Surrogate-model predictions

ML-HSE06 predicts that N substituting for O next to an interstitial Ni atom in sinoite (Si2N2O) (remark: shallow levels aren't counted) has a 0/-1 thermodynamic level (from VBM) of 3.7 eV.